Machine-learning estimates for possibly hypothetical materials (not simulated directly)

Calculations on Pd(PF6)F (Pnma) with ML-hybrid DFT (HSE06) yield a clamped-ion dielectric permittivity ε(∞) of 2.23.
With ML-DFT (r2SCAN), we obtain for cubic FeYN2 (No. 215) a r2SCAN electronic dielectric constant of 10.2.
Calculations on tetragonal Ba4Zr3O10 (No. 139) with ML-DFT (r2SCAN) yield a clamped-ion dielectric permittivity ε(∞) of 4.29.
With ML-DFT (r2SCAN), we obtain for orthorhombic Y2NbO4N (No. 62) a clamped-ion dielectric permittivity ε(∞) of 4.81.